# ML estimates for real and hypothetical materials (not simulated directly)

Al (Fm-3m), dilute Sr solute / ML-r²SCAN / heat of solution ΔH_sol from the pure element: 1.71 eV
P-3m1 HfS2(0001) on C2/m Y2Si2O7(110) / ML-r2SCAN+rVV10 (remark: this method failed a lab check) / work of separation W_sep: 0.35 J/m²
GaN/amorphous GaErO3 interface / ML-r2SCAN with hybrid band edges (remark: a learned potential made the glass; this method failed a lab check; 4f levels left out) / conduction band offset Ec(GaErO3) − Ec(GaN): 0.96 eV
Ti2VGa3 (Immm), (112) surface / ML-r²SCAN / electron work function: 4.42 eV
a-Hf54Ge23As18Se5 / ML-r2SCAN+rVV10 (remark: a learned potential made the glass) / density: 10.93 g cm⁻³
Ga2O3(100) (β-gallia structure) with a CoAl(110) overlayer / ML-r2SCAN+rVV10 (remark: this method failed a lab check) / work of separation W_sep: 0.96 J/m²
Hf5Zr3Sc2Ta5V5 (R-3m) / ML-r²SCAN / shear modulus: 41.5 GPa
Ta2O4(CO3) (P2/m) / ML-r²SCAN / hole effective mass: 3.6 m0
NbAlH18C15O9 (Pnnm) / ML-HSE06 / high-frequency dielectric constant: 2.66
Ca2CdP2 (Cmc21) / ML-r²SCAN / static dielectric constant κ: 16.5
Sr4Ca6Mn5S15 (P63mc) / ML-r²SCAN / bulk modulus K: 54 GPa
CaBe2As2 (P-3m1), Ca vacancy / ML-r2SCAN with HSE06 band edges (remark: further charges may be stable) / (-/0) charge transition level above the VBM: 0.00 eV
film of Ti2Pd on GaP(110) / ML-r2SCAN with HSE06 band edges (remark: this method failed a lab check) / n-type barrier height: 1.08 eV
BaO-ended BaTiO3(001) (cubic perovskite type) with a Sn(100) overlayer / ML-r2SCAN+rVV10 with HSE06 band edges / n-type barrier height: 1.17 eV
Cu7NiAu4 (Cm) / ML-r²SCAN / enthalpy of formation: 0.01 eV per atom
Ti4InFe2 (Cmcm), (130) surface / ML-r²SCAN / surface formation energy: 1.79 J/m²